Rough figures, taken from calculations and perturbed at random

β-Ga2O3 (space group C2/m), Zr on Ga's site next to Zr on Ga's site | approximate HSE06 | complex binding energy for (Zr_Ga–Zr_Ga)^{2+} formed from Zr_Ga^{1+} + Zr_Ga^{1+} (isolated defects minus complex) 0.18 eV